Machine-learning estimates, not calculations

Formula	Method	Remark	Ideal work of separation [J m-2]
rhombohedral MoS₂ (0001) with a ScPt₃ (111) overlayer	estimated r2SCAN+rVV10	this method failed a lab check: work of separation	1.33
hexagonal GaN (0001)B with a WSe₂ (0001) overlayer	estimated r2SCAN+rVV10	-	0.51
BiTi₈O₇ (010) with a ZrN (100) overlayer	estimated r2SCAN+rVV10	-	1.53
Fd-3m Si(110) on Cmce BaB2Se6(001)	estimated r2SCAN+rVV10	-	0.96
monoclinic BiVO₄ (111̄) with a PdHg (101) overlayer	estimated r2SCAN+rVV10	this method failed a lab check: work of separation	0.69
NiSi (001) with a Bi₂Ir₂O₇ (100) overlayer	estimated r2SCAN+rVV10	-	3.26
Fe₃O₄ (100) with an Y₂BiO₂ (001) overlayer	estimated r2SCAN+rVV10	-	2.92
rhombohedral BaTiO₃ (112̄0) with a Sr₃SiO (100) overlayer	estimated r2SCAN+rVV10	-	0.96
Bi₂Ru₂O₇ (110) with a Nb₃Au (110) overlayer	estimated r2SCAN+rVV10	-	4.88
Nd₂O₃ (011̄1) with a Pd (100) overlayer	estimated r2SCAN+rVV10	this method failed a lab check: work of separation	1.61
I-42d CuGaSe2(110) on Amm2 BaTiO3(010)	estimated r2SCAN+rVV10	-	1.06
Pm-3n Nb3Sn(100) on Fm-3m DyH2(110)	estimated r2SCAN+rVV10	-	2.33